* Ca₄AlSi₃ [#44]: ML-r2SCAN meta-GGA plasma frequency 2.3 eV
* In₄As₃Se [#121]: ML-r²SCAN+rVV10 plasma frequency 3.6 eV
* Gd2GaCoRh [Pbam]: ML-r2SCAN meta-GGA plasma frequency 2.5 eV
* NdIr₃Ga₄ [#123]: ML-r2SCAN meta-GGA plasma frequency 5.0 eV
* Sc24AlGa3N4 [R-3m]: ML-r²SCAN, from the Fermi surface direction-averaged plasma frequency 1.4 eV
* DyCo₂Pt [#123]: ML-r2SCAN meta-GGA plasma frequency 4.1 eV
* CaIn₅Sn₆Te₁₇ [#12]: ML-r²SCAN+rVV10 plasma frequency 1.7 eV
* ZrGa5Sn [Pnma]: ML-r²SCAN+rVV10, from the Fermi surface direction-averaged plasma frequency 4.7 eV
* Sr₂CaAuN [#123]: ML-r²SCAN+rVV10 plasma frequency 3.3 eV
* Zr₄TaNi₅ [#12]: ML-r2SCAN meta-GGA plasma frequency 2.8 eV
* Pd₅Ag₂ [#166]: ML-r2SCAN meta-GGA plasma frequency 5.4 eV
* PdPt₃Pb₄ [#189]: ML-r2SCAN meta-GGA plasma frequency 5.1 eV
* Cu4In [I4/m]: ML-r2SCAN meta-GGA plasma frequency 8.7 eV
* La₆Sn₂HgSe₃ [#12]: ML-r²SCAN+rVV10 plasma frequency 2.0 eV
* NiPt₄Ag [#123]: ML-r2SCAN meta-GGA plasma frequency 6.5 eV
* Sc₃₅Al₂Ga₁₄Fe₅ [#148]: ML-r2SCAN meta-GGA plasma frequency 1.1 eV
* BaPdS₂ [#129]: ML-r²SCAN+rVV10 plasma frequency 1.6 eV
* Er4GaS2 [Cmcm]: ML-r²SCAN+rVV10, from the Fermi surface direction-averaged plasma frequency 2.5 eV
* ScFe₂Zn₃ [#123]: ML-r2SCAN meta-GGA plasma frequency 4.1 eV
* SrBaPd₂Sb₂ [#194]: ML-r²SCAN+rVV10 plasma frequency 4.1 eV
* Au₄Tl₂Si [#12]: ML-r2SCAN meta-GGA plasma frequency 4.7 eV
* FeCuGe [#129]: ML-r2SCAN meta-GGA plasma frequency 4.9 eV
* Sr3La15Zr4Pt2 [P2/m]: ML-r2SCAN meta-GGA plasma frequency 1.6 eV
* Zr₁₅MnGa₁₈Ni₃ [#14]: ML-r2SCAN meta-GGA plasma frequency 1.9 eV